Calculated results with some random noise added

Q: What does approximate HSE06 give for F at an interstitial site in the first coordination shell of Cl occupying one C site in 4H-SiC (P63mc)?
A: The binding energy (positive if they attract) (Fermi level at mid-gap) is 2.36 eV.

Task: estimate the approximate HSE06 result for a complex of substitutional Mg on the Hf sublattice and S at an O site in m-HfO2 (remark: Mg_Hf–S_O(+6) may not be converged; the host may rearrange around S_O(+6); S_O(+6) may not be converged).
Answer: binding energy of the complex formed via Mg_Hf(0) + S_O(+6) → Mg_Hf–S_O(+6) 3.45 eV

Q: What does approximate HSE06 give for As on N's site next to interstitial F in wurtzite GaN (remark: As_N–F_i can rearrange into a lower defect; the host may rearrange around As_N–F_i(+3); F_i can rearrange into a lower defect)?
A: The pair binding energy (As_N(+1) + F_i(+1) + h⁺ → As_N–F_i(+3)) is 1.9 eV.